RaSbAs (Amm2)
functional: ML-r2SCAN+rVV10
daylight through a 10 nm film: 48.7 %

CuF4Pd (P2_1/c)
functional: ML-r2SCAN+rVV10
electron density of states mass: 7.2 m_e

Al4Co2FeScTi4 (Pmmn)
functional: ML-r²SCAN
permittivity at 633 nm (ε1): 4.0

AlCuP2S6 (R3)
functional: ML-r2SCAN+rVV10 and r2SCAN
largest clamped film e31f: 0.187 C/m²

Cl3H3NY (P-1)
functional: ML-r2SCAN+rVV10 and r2SCAN
highest polar longitudinal frequency: 3644 cm-1

InK4O8Rb2 (Fm-3m)
functional: ML-r²SCAN
vibrational free energy (50 K): 41.6 meV/atom

Cu2F6Fe(110) surface (C2/m)
functional: ML-r²SCAN
tensile surface stress averaged over directions: 0.28 N/m

Ba5Pt2Ge5 (C2/m)
functional: ML-r²SCAN
colour CIELAB (L*): 70.9

ErPt2 on ZnS(001)
functional: ML-r2SCAN with HSE06 band edges
remark: this method failed a lab check; 4f levels left out
hole barrier: 2.46 eV

Ca4O4Sc (I-4m2)
functional: ML-r²SCAN
elastic constant (C66): 56.6 GPa

Bi10Cl6F9O5 (Pn-3m)
functional: ML-r²SCAN
cohesive energy: 3.44 eV/atom

C2Ca8Pd (C2/m)
functional: ML-r²SCAN
width of hyperbolic range: 0.000 eV

Al4CaSc5 (P4/mmm)
functional: ML-r²SCAN
permittivity at 633 nm (ε2): 23.0

Fe4Ga11 (P-1)
functional: ML-r²SCAN
transverse sound speed: 2.66 km/s

NdRhPtB2 (P4/nmm)
functional: ML-r²SCAN
formation energy with spin-orbit coupling: -0.77 eV/atom

MgRh4 (Imma)
functional: ML-r²SCAN
reflectance (633 nm): 75.6 %